Formula	Symmetry	System	Theory	Result
monoclinic RbNaO(20$\bar{1}$) surface	C2/m	-	ML-r2SCAN meta-GGA	VBM depth below vacuum 1.99 eV
GaTaO4	P2/c	Ga and Ta on each other's sites, charge: 0	ML-r2SCAN meta-GGA	total energy change on exchanging the positions of two nearby atoms 1.09 eV
CoCuTe2Pd5Au5	P4/mmm	-	ML-r2SCAN meta-GGA	ΔE$_{f}$ -0.09 eV atom⁻¹
rhombohedral Ta$_{6}$Ge$_{7}$	R$\bar{3}$m	-	ML-DFT (PBEsol)	ΔE$_{f}$ -0.24 eV atom⁻¹